Surrogate-model predictions

Task: estimate the ML-r²SCAN+rVV10 result for Al-terminated 211 MAX-type Ta<sub>2</sub>AlC(0001) with a Zn(0001) overlayer (remark: this method has passed no lab check, and failed one on pairs that react).
Answer: work of separation W<sub>sep</sub> 1.98 J/m2

Q: What does ML-r²SCAN+rVV10 give for Sb<sub>2</sub>S<sub>3</sub>(101) (Pnma) grown on SrWO<sub>4</sub>(001) (I4<sub>1</sub>/a)?
A: The work of separation W<sub>sep</sub> is 0.27 J/m2.